ML estimates for real and hypothetical materials

monoclinic Bi2ZnCa2 in P21/c, Ni(Zn) center; ML-DD-RSH-CAM (remark: further charges may be stable); ε(+/0) − E_v 0.01 eV